# Approximate values from a learned model for real and hypothetical materials (not first-principles results)

At the ML-r²SCAN level, the (102) surface of Nb3Ta2Nd3La2O20 (space group P-1, #2) (from the bulk band edges) (remark: 4f levels left out) shows an ionization potential of 6.79 eV. According to ML-HSE06, the (001) surface of Ga6Ba5O14 (space group P2_1/c, #14) (from the bulk band edges) has an ionization potential of 5.95 eV. At the ML-HSE06 level, the (20-21) surface of Mn2BaSb2 (space group P-3m1, #164) (from the bulk band edges) shows an ionization potential of 3.85 eV. At the ML-r²SCAN level, the (112) surface of SmCsP4O12 (space group P2_1/c, #14) (from the bulk band edges) (remark: 4f levels left out) shows an ionization potential of 8.23 eV. At the ML-HSE06 level, the (100) surface of FeInO3 (space group Pnma, #62) (from the bulk band edges) shows an ionization potential of 7.33 eV. At the ML-HSE06 level, the (101) surface of Gd2OS2 (space group Pnma) (from the bulk band edges) shows an ionization potential of 6.72 eV. According to ML-r2SCAN+U, the (001) surface of Ca6Fe2RuRhO12 (space group I4) (from the bulk band edges) has an ionization potential of 3.48 eV. According to ML-HSE06, the (021) surface of Ca15OsO16 (space group Cmcm) (from the bulk band edges) has an ionization potential of 2.97 eV. According to ML-HSE06, the (001) surface of Pr2Te32Mo7Pb7O11 (space group P21/c) (from the bulk band edges) (remark: 4f levels left out) has an ionization potential of 5.36 eV. According to ML-r²SCAN, the (0001) surface of PbRbIO6 (space group P6_322, #182) (from the bulk band edges) has an ionization potential of 5.38 eV. According to ML-HSE06, the (11-20) surface of GaScZn2O5 (space group P6_3/mmc, #194) (from the bulk band edges) has an ionization potential of 6.92 eV. According to ML-r²SCAN, the (100) surface of AuCuSe2S2 (space group P2_1/m, #11) (from the bulk band edges) has an ionization potential of 5.04 eV. According to ML-HSE06, the (011) surface of ordered Rb0.5Na0.5Br (space group Cmcm, #63) (from the bulk band edges) has an ionization potential of 6.69 eV. According to ML-HSE06, the (01-1) surface of Fr2Ni(NO3)4 (space group P-1) (from the bulk band edges) has an ionization potential of 7.18 eV. According to ML-HSE06, the (001) surface of Na4InGaCoSn9 (space group P43) (from the bulk band edges) has an ionization potential of 3.86 eV. According to ML-r2SCAN+rVV10, the (112) surface of Tl2AgSbTe2 (space group I-4m2, #119) (from the bulk band edges) has an ionization potential of 4.49 eV. According to ML-HSE06, the (001) surface of Nb4Tl2O11 (space group P2_1/m, #11) (from the bulk band edges) has an ionization potential of 6.62 eV. At the ML-HSE06 level, the (10-10) surface of Ca3Te2Se (space group P-3m1) (from the bulk band edges) shows an ionization potential of 4.30 eV. According to ML-r2SCAN+U, the (101) surface of Li2CaSn3N3O7 (space group C2/m) (from the bulk band edges) has an ionization potential of 4.90 eV. According to ML-HSE06, the (010) surface of Sn2CaBaO6 (space group Pmn2_1, #31) (from the bulk band edges) has an ionization potential of 7.04 eV. At the ML-r²SCAN level, the (331) surface of AgBr (silver(I) bromide) (space group Fm-3m, #225) (from the bulk band edges) shows an ionization potential of 6.06 eV. At the ML-r²SCAN level, the (051) surface of SrYO4B (space group Amm2, #38) (from the bulk band edges) shows an ionization potential of 5.44 eV. According to ML-HSE06, the (010) surface of AlVO4 (aluminum orthovanadate) (space group Pbcn, #60) (from the bulk band edges) has an ionization potential of 8.91 eV. According to ML-r2SCAN+U, the (1-10) surface of WMoBa2O6 (space group P-1, #2) (from the bulk band edges) has an ionization potential of 3.19 eV. According to ML-HSE06, the (301) surface of HfCeO4 (space group I4_1/a, #88) (from the bulk band edges) has an ionization potential of 7.81 eV. At the ML-HSE06 level, the (001) surface of C6H8N10 (space group P21/c) (from the bulk band edges) shows an ionization potential of 6.99 eV. At the ML-r²SCAN level, the (11-20) surface of Ba2(CN2)F2 (space group P-3m1) (from the bulk band edges) shows an ionization potential of 4.31 eV. At the ML-r²SCAN level, the (101) surface of GaYTeO6 (space group Pbca, #61) (from the bulk band edges) shows an ionization potential of 7.23 eV. At the ML-HSE06 level, the (110) surface of ZnO (zinc(II) oxide) (space group Fm-3m, #225) (from the bulk band edges) shows an ionization potential of 6.42 eV. At the ML-r²SCAN level, the (0001) surface of CrRhF6 (space group R-3) (from the bulk band edges) shows an ionization potential of 8.03 eV. According to ML-HSE06, the (0001) surface of LaScP2O8 (space group P-3m1, #164) (from the bulk band edges) has an ionization potential of 5.99 eV. According to ML-r²SCAN, the (01-1) surface of CeCoF6 (space group P-1, #2) (from the bulk band edges) has an ionization potential of 7.58 eV.